Learned estimates of DFT results for possibly hypothetical materials (not calculations):

Within ML-r²SCAN, amorphous Ta67Mo27Ni6 (remark: a learned potential made the glass; the modulus is about 15% above a fully relaxed glass's) is found to have a Young's modulus of 148 GPa. Within ML-r2SCAN+rVV10, amorphous Hf73Si21C6 oxynitride with 50% N (remark: a learned potential made the glass) is found to have a density of 8.44 g/cm³. the crystalline CuTc/amorphous Al2O3 interface, with 4.5 O/nm² at the interface was studied in ML-r²SCAN (remark: a learned potential made the glass; this method failed a lab check), where its effective work function equals 5.27 eV. Bi3InO6 (space group P21/c, no. 14) was studied in ML-r²SCAN, where its bulk modulus equals 124 GPa. Within an ML model of a dielectric-dependent hybrid + spin-orbit coupling, the β-(AlxGa1−x)2O3 (x = 0.25)/β-Al1.25In0.25Ga0.5O3 heterojunction, pseudomorphic on β-Al0.25Ga1.75O3(010) (remark: this method failed a lab check) is found to have a hole barrier from the first layer into the second of 0.21 eV. Within ML-r2SCAN+rVV10, hexagonal MoS2 (0001)/LaZn (110), fit 3 (remark: this method failed a lab check) is found to have a work of separation of 1.18 J/m². RbAgO (101)/Ga2Te5 (101) was studied in ML-r2SCAN+rVV10 (remark: this method failed a lab check), where its work of separation equals 0.68 J/m². Mg2Cu2Ga(0001) (space group P-3m1, no. 164) was studied in ML-GGA-PBEsol, where its surface energy equals 0.96 J/m2. Er2MgS4 (space group Pnma, no. 62) was studied in ML-r²SCAN, where its bulk modulus equals 68 GPa. As and In on each other's sites in InGaGe2As2 (space group Immm) (charge: 0) was studied in ML-r²SCAN, where its energy to exchange two nearby atoms equals 1.60 eV. Within ML-r²SCAN, amorphous SiO2-SrO-TeO2 (molar ratio 46:42:12) (remark: a learned potential made the glass) is found to have a static dielectric constant of 9.5. Within ML-r²SCAN, TiMo2Cr2 (space group Cmcm, no. 63) is found to have a phonon-limited resistivity at 300 K of 13.5 μΩ cm. Within ML-r²SCAN, Vac_Be⁰ in Be3Ti2O7 (space group Cmc21, no. 36) (beryllium chemical potential at its upper limit) is found to have a formation energy of 7.86 eV. Pr2Sm4Sc6C9 (space group I213, no. 199) was studied in ML-r2SCAN+rVV10, where its bulk modulus equals 93 GPa. A neutral Ag vacancy in Ag3InO6 (space group Cmmm) (Ag-rich) was studied in ML-r²SCAN, where its formation energy equals 2.95 eV. Within ML-r2SCAN+rVV10, amorphous Nb2O5-ZrO2 (molar ratio 55:45) (remark: a learned potential made the glass) is found to have a density of 4.63 g/cm³. Within ML-r2SCAN+rVV10 with HSE06 band edges, HfB2 (10-11) on top of Cu2ZnSiTe4 (103) (remark: this method failed a lab check) is found to have an electron barrier of 0.57 eV. Within ML-r2SCAN+rVV10, Zn2GeSiSb4 (space group I-4) is found to have a bulk modulus of 57 GPa. Y2CuAgGa (space group P21/m, no. 11) was studied in ML-r²SCAN, where its predicted band gap equals 0.00 eV. Within ML-r2SCAN+rVV10, BaTa4Te8 (space group Cm) is found to have a predicted band gap of 0.00 eV. the crystalline Ru3PdC4/amorphous ZrO2 interface was studied in ML-r²SCAN (remark: a learned potential made the glass), where its unrelaxed work of separation equals 1.92 J/m². amorphous Ge8Si12Ga7Te73 was studied in an ML model of a learned potential, where its density equals 4.98 g/cm³. TaON (11-1) with a Bi2GeTe4 (0001) overlayer was studied in ML-r2SCAN+rVV10 with HSE06 band edges, where its valence offset (film less substrate) equals 1.89 eV. Be3PON3 (space group Cmc21, no. 36) was studied in ML-r2SCAN+rVV10, where its bulk modulus equals 242 GPa. amorphous Se46Ge34Ga13V7 was studied in ML-r2SCAN+D3 (remark: a learned potential made the glass), where its predicted gap without tail states equals 1.50 eV. the YLuO3/NaSbO3 heterojunction, pseudomorphic on KTaO3(001) was studied in an ML model of a dielectric-dependent hybrid + spin-orbit coupling (remark: this method failed a lab check), where its hole barrier from the first layer into the second equals 1.01 eV. InGaSb2 (100) [zincblende (110)]/SnWO4 (010) was studied in ML-r2SCAN+rVV10 (remark: this method failed a lab check), where its work of separation equals 0.33 J/m². NiSc2O4 (space group F-43m, no. 216) was studied in ML-r2SCAN+U, where its shear modulus equals 61 GPa. LiMgRuAl (space group F-43m, no. 216) was studied in ML-GGA-PBEsol, where its bulk modulus equals 103 GPa. Within ML-r2SCAN with HSE06's shift, amorphous Te45Ge41Se14 (remark: a learned potential made the glass; this method failed a lab check) is found to have a predicted Tauc gap of 0.50 eV. A dilute Ge solute in In (space group R-3m) was studied in ML-r2SCAN+rVV10, where its heat of solution from its element equals 0.70 eV. Within ML-r2SCAN+rVV10 with HSE06 band edges, interstitial Si in Cs2SiS3 (space group P-1) (in the growth that favours it most) (remark: further charges may be stable) is found to have a formation energy with Fermi level in mid gap of 2.67 eV.